Estimates from a network trained on simulations for real and hypothetical materials (not first-principles results)

With ML-r2SCAN+rVV10, we obtain for amorphous Zr39Hf25Y24Ir12 oxide (remark: a learned potential made the glass) a volumetric mass density of 6.86 g/cm³.

Calculations on amorphous La-doped Al₂O₃ (8 cation % La) with ML-r2SCAN+rVV10 (remark: a learned potential made the glass) yield a volumetric mass density of 3.52 g/cm³.

Calculations on a-SiBCaON (23.8 at.% Si, 11.1 at.% B, 3.5 at.% Ca, 49.3 at.% O and 12.3 at.% N) with ML-r2SCAN+rVV10 (remark: a learned potential made the glass) yield a volumetric mass density of 2.35 g/cm³.

Calculations on amorphous hafnium scandium tungsten oxide (Hf₀.₆₉Sc₀.₂₃W₀.₀₈O₁.₉₆₅) with ML-r2SCAN+rVV10 (remark: a learned potential made the glass) yield a volumetric mass density of 8.07 g/cm³.

Calculations on amorphous titanium aluminum hafnium strontium oxide (Ti₀.₃₆Al₀.₃₄Hf₀.₂₁Sr₀.₀₉O₁.₇₄) with ML-r2SCAN+rVV10 (remark: a learned potential made the glass) yield a volumetric mass density of 5.07 g/cm³.

With ML-r2SCAN+rVV10, we obtain for amorphous Te61Zr39 oxide (remark: a learned potential made the glass) a volumetric mass density of 5.28 g/cm³.

With ML-r2SCAN+rVV10, we obtain for a-IGZO (Zn:In:Ga = 44:37:19) (remark: a learned potential made the glass) a volumetric mass density of 6.07 g/cm³.

With ML-r2SCAN+rVV10, we obtain for amorphous boron silicon niobium oxide (B₀.₆₁Si₀.₂₄Nb₀.₁₅O₁.₇₇) (remark: a learned potential made the glass) a volumetric mass density of 2.43 g/cm³.

Calculations on amorphous W-B-Ge alloy (15 at.% B and 13 at.% Ge, balance W) with ML-r2SCAN (remark: a learned potential made the glass) yield a volumetric mass density of 16.13 g/cm³.

With ML-r2SCAN+rVV10, we obtain for a-BaSiON (25.4 at.% Ba, 20.7 at.% Si, 28 at.% O and 25.9 at.% N) (remark: a learned potential made the glass) a volumetric mass density of 4.63 g/cm³.

With ML-r2SCAN+rVV10, we obtain for a-Te-Sb-Ge-Si (37 at.% Sb, 10 at.% Ge and 9 at.% Si, balance Te) (remark: a learned potential made the glass) a volumetric mass density of 5.51 g/cm³.

With ML-r2SCAN+rVV10, we obtain for a-Te-Sb-Ge (35 at.% Sb and 15 at.% Ge, balance Te) (remark: a learned potential made the glass) a volumetric mass density of 5.80 g/cm³.

Calculations on amorphous As18Ge28Ga10Se44 with ML-r2SCAN+rVV10 (remark: a learned potential made the glass) yield a volumetric mass density of 4.74 g/cm³.

Calculations on amorphous aluminum silicon hafnium oxide (Al₀.₄₉Si₀.₂₉Hf₀.₂₂O₁.₇₅₅) with ML-r2SCAN+rVV10 (remark: a learned potential made the glass) yield a volumetric mass density of 4.45 g/cm³.

Calculations on amorphous Sn61In17Ga13Zn9 oxide with ML-r2SCAN+rVV10 (remark: a learned potential made the glass) yield a volumetric mass density of 6.46 g/cm³.

Calculations on a-AlZrON (33.7 at.% Al, 7.4 at.% Zr, 45.9 at.% O and 13 at.% N) with ML-r2SCAN+rVV10 (remark: a learned potential made the glass) yield a volumetric mass density of 3.66 g/cm³.

With ML-r2SCAN+rVV10, we obtain for a-GeTaON (28.1 at.% Ge, 6.6 at.% Ta, 50.3 at.% O and 15 at.% N) (remark: a learned potential made the glass) a volumetric mass density of 5.08 g/cm³.

Calculations on amorphous Si-doped HfO₂ (9 cation % Si) with ML-r2SCAN+rVV10 (remark: a learned potential made the glass) yield a volumetric mass density of 8.87 g/cm³.

Calculations on a-SiBON (35.6 at.% Si, 7.3 at.% B, 6.8 at.% O and 50.2 at.% N) with ML-r2SCAN+rVV10 (remark: a learned potential made the glass) yield a volumetric mass density of 2.90 g/cm³.

Calculations on a-SiCaAlON (25.3 at.% Si, 9.7 at.% Ca, 7.2 at.% Al, 31.2 at.% O and 26.6 at.% N) with ML-r2SCAN+rVV10 (remark: a learned potential made the glass) yield a volumetric mass density of 2.87 g/cm³.

With ML-r2SCAN+rVV10, we obtain for a-S-Ge-Se (43 at.% Ge and 7 at.% Se, balance S) (remark: a learned potential made the glass) a volumetric mass density of 3.50 g/cm³.

Calculations on amorphous Ge72As3Te25 with ML-r2SCAN+rVV10 (remark: a learned potential made the glass) yield a volumetric mass density of 5.38 g/cm³.

Calculations on a-Te-Se-Zn (41 at.% Se and 18 at.% Zn, balance Te) with ML-r2SCAN+rVV10 (remark: a learned potential made the glass) yield a volumetric mass density of 5.18 g/cm³.

With ML-r2SCAN+rVV10, we obtain for amorphous Si39B34Hf22Ti5 oxide (remark: a learned potential made the glass) a volumetric mass density of 3.67 g/cm³.

With ML-r2SCAN+rVV10, we obtain for amorphous Zr46Hf31Sr23 oxide (remark: a learned potential made the glass) a volumetric mass density of 6.35 g/cm³.

With ML-r2SCAN+rVV10, we obtain for a-Ge-In-O (cation ratio Ge:In = 89:11) (remark: a learned potential made the glass) a volumetric mass density of 3.99 g/cm³.

Calculations on a-Te-Ga-Ge-Sb (13 at.% Ga, 8 at.% Ge and 7 at.% Sb, balance Te) with ML-r2SCAN+rVV10 (remark: a learned potential made the glass) yield a volumetric mass density of 5.54 g/cm³.

With ML-r2SCAN+rVV10, we obtain for a-Ge-Si-Se (30 at.% Si and 29 at.% Se, balance Ge) (remark: a learned potential made the glass) a volumetric mass density of 4.21 g/cm³.

Calculations on a-SiZrON (32.4 at.% Si, 4.4 at.% Zr, 42.3 at.% O and 20.9 at.% N) with ML-r2SCAN+rVV10 (remark: a learned potential made the glass) yield a volumetric mass density of 2.91 g/cm³.

Calculations on amorphous Ge28Ta10Te62 with ML-r2SCAN+rVV10 (remark: a learned potential made the glass) yield a volumetric mass density of 5.79 g/cm³.

With ML-r2SCAN+rVV10, we obtain for a-ZrHfAlON (23.3 at.% Zr, 13.2 at.% Hf, 2.3 at.% Al, 30.6 at.% O and 30.6 at.% N) (remark: a learned potential made the glass) a volumetric mass density of 7.03 g/cm³.

Calculations on a-Se-B (11 at.% B, balance Se) with ML-r2SCAN+rVV10 (remark: a learned potential made the glass) yield a volumetric mass density of 4.01 g/cm³.